TaB₂ (0001) [P6/mmm]/Pa (110) [I4/mmm] interface / ML-r²SCAN+rVV10 (remark: this method failed a lab check) / work of separation: 5.1 J/m²
SiO₂ (100) [P4₁2₁2]/V₂AlC (0001) [P6₃/mmc] interface / ML-r²SCAN+rVV10 (remark: this method failed a lab check) / work of separation: 3.6 J/m²
InTe (100) [Fm-3m]/Sr₂TiO₄ (001) [I4/mmm] interface / ML-r²SCAN+rVV10 (remark: this method failed a lab check) / work of separation: 0.5 J/m²
CsBr (110) [Pm-3m]/LaBO₃ (100) [Pnma] interface / ML-r²SCAN+rVV10 (remark: this method failed a lab check) / work of separation: 0.6 J/m²